Machine-learning estimates, not calculations

At the ML-HSE06 level, an aluminum divacancy in corundum (Al$_2$O$_3$) (remark: shallow levels aren't counted) shows a (−4/−3) transition level above the valence band of 2.39 eV.
At the surrogate HSE06 level, the complex formed by a substitutional tellurium impurity and manganese at an interstitial site in diamond cubic Si (remark: shallow levels aren't counted) shows a (0/+1) donor level above the valence band of 1.13 eV.
According to ML-HSE06, the complex formed by fluorine substituting for nitrogen and sodium substituting for silicon in Si$_2$N$_2$O (Cmc2$_1$) (remark: shallow levels aren't counted) has a (−2/−1) double acceptor level above the valence band of 4.11 eV.
According to ML-estimated HSE06, the complex formed by the germanium vacancy and cobalt at an interstitial site in zinc-blende Si$_{0.5}$Ge$_{0.5}$ (alloy with ordered site occupancy) (remark: shallow levels aren't counted) has a (0/+1) donor level above the valence band of 0.02 eV.
According to ML-estimated HSE06, the complex formed by tantalum substituting for hafnium and nickel at an interstitial site in o-HfO$_2$ (Pca2$_1$) (remark: shallow levels aren't counted) has a (−3/−1) transition level above the valence band of 5.18 eV.
According to ML-estimated HSE06, the complex formed by fluorine substituting for tellurium and lithium at an interstitial site in zinc-blende CdTe (F-43m) (remark: shallow levels aren't counted) has a (0/+2) transition level above the valence band of 1.07 eV.
At the ML-estimated HSE06 level, the complex formed by barium substituting for gallium and tin substituting for gallium in beta-Ga$_2$O$_3$ (remark: shallow levels aren't counted) shows a (0/+1) donor level above the valence band of 0.96 eV.
According to ML-HSE06, the complex formed by a substitutional nitrogen impurity and a substitutional sodium impurity in Ge-I (remark: shallow levels aren't counted) has a (−1/0) acceptor level above the valence band of 0.26 eV.